Rough figures, taken from calculations and perturbed at random.

Applied to the potassium telluride (110) [Fm-3m]/LiC (101) [Immm] interface, approximate r²SCAN+rVV10 with HSE06 band edges gives the conduction band offset of K2Te with respect to LiC as -0.13 eV.
What does approximate r²SCAN+rVV10 with HSE06 band edges give for the conduction band offset of CsO with respect to CsAgO of the cesium peroxide (010) [Immm]/CsAgO (110) [I4/m] interface? 1.47 eV.
For the AlInAs2 (100) [P-4m2] [zincblende (110)]/magnesium fluoride (110) [P42/mnm] interface, approximate r²SCAN+rVV10 with HSE06 band edges gives the conduction band offset of AlInAs2 with respect to MgF2 as about -2.08 eV.
Modelling P42/mnm SnO2(110) on Fm-3m MgO(100) with approximate r²SCAN+rVV10 with HSE06 band edges, one finds that the conduction band offset of SnO2 with respect to MgO is -5.15 eV.
Applied to the strontium orthotitanate (001) [I4/mmm]/Al5C3N (0001) [P63/mmc] interface, approximate r²SCAN+rVV10 with HSE06 band edges gives the conduction band offset of Sr2TiO4 with respect to Al5C3N as about -1.4 eV.
Approximate r²SCAN+rVV10 with HSE06 band edges | the tin niobate (100) [C2/c]/gallium oxide (01-12) [R-3c] interface | conduction band offset of SnNb2O6 with respect to Ga2O3 | about -0.01 eV
We report the approximate r²SCAN+rVV10 with HSE06 band edges conduction band offset of Zn3P2 with respect to CaF2 for the zinc phosphide (101) [P42/nmc]/calcium fluoride (111) [Fm-3m] interface as -2.0 eV.
Estimated conduction band offset of SrSi6N8 with respect to PtS for the SrSi6N8 (010) [Imm2]/platinum(II) sulfide (112) [P42/mmc] interface (approximate r²SCAN+rVV10 with HSE06 band edges): 2.29 eV.
The approximate r²SCAN+rVV10 with HSE06 band edges result for the conduction band offset of AlAs with respect to NiO of the aluminum arsenide (100) [F-43m]/nickel oxide (100) [Fm-3m] interface is about -0.81 eV.
The approximate r²SCAN+rVV10 with HSE06 band edges functional places the conduction band offset of Bi2O2Te with respect to ZrO2 for the bismuth oxytelluride (112) [I4/mmm]/zirconia (001) [P42/nmc] interface at -1.6 eV.
Checked the approximate r²SCAN+rVV10 with HSE06 band edges conduction band offset of IrF3 with respect to TaON for R-3c IrF3(01-12) on P21/c TaON(100) and got about 1.14 eV.
Method: approximate r²SCAN+rVV10 with HSE06 band edges; property: conduction band offset of MgS with respect to Cu2CdGeSe4; structure: Fm-3m MgS(100) on I-42m Cu2CdGeSe4(001); value: about 2.04 eV.
With exchange and correlation described by approximate r²SCAN+rVV10 with HSE06 band edges, the conduction band offset of B6As with respect to GaS for the boron subarsenide (0001) [R-3m]/gallium(II) sulfide (0001) [P63/mmc] interface is -1.3 eV.
